Formula & Symmetry & Case & Functional & Remark & Result \\
\hline
amorphous Se58Al42 oxide & - & - & an ML model of a learned potential & - & density 3.30 g/cm³ \\
hexagonal Na3As(10-11)/cubic Ba3SnO(100) interface, fit 3 & - & - & ML-r2SCAN+rVV10 & this method failed a lab check & interface separation energy 0.88 J/m² \\
BaLaZr3AgAu4 & Pbam & - & ML-r²SCAN & - & formation energy from the elements -0.58 eV atom⁻¹ \\
InGa7As8 & F-43m & substitutional Si impurity at the As site & ML-r2SCAN with HSE06 band edges & further charges may be stable & acceptor ionization energy (-1/0) 0.02 eV \\
monolayer PtTe2 on HfSiS & - & - & ML-r2SCAN+rVV10 with HSE06 band edges & this method failed a lab check & Schottky barrier Φ_n 0.82 eV \\
interface of Hg0.5Mg0.5Te with In0.4375Ga0.5625As0.375Sb0.625 on CdTe(001) & - & - & ML-HSE06 + spin-orbit coupling & this method failed a lab check & valence-band offset (Hg0.5Mg0.5Te minus In0.4375Ga0.5625As0.375Sb0.625) -0.73 eV \\
CsErMg13Te6Se9 & Cmcm & - & ML-r2SCAN and r2SCAN+rVV10 & - & high-frequency dielectric constant 4.72 \\
K2HgGeCl6 & Fm-3m & - & ML-r2SCAN+rVV10 & - & m_e* 0.29 m0 \\